Machine-learning estimates, not calculations

a cubic ThN(111)/cubic KBr(100) junction was studied in surrogate r2SCAN+rVV10 (remark: this method failed a lab check: work of separation), where its interfacial work of separation equals 0.3 J/m².